Learned estimates of DFT results for real and hypothetical materials

amorphous HfO2 with a crystalline Co3FeN4 overlayer | ML-r2SCAN (remark: a learned potential made the glass) | ideal work of separation with unrelaxed surfaces 1.80 J/m²
amorphous SiO2 with a Co3In overlayer | ML-r2SCAN (remark: a learned potential made the glass) | ideal work of separation with unrelaxed surfaces 0.16 J/m²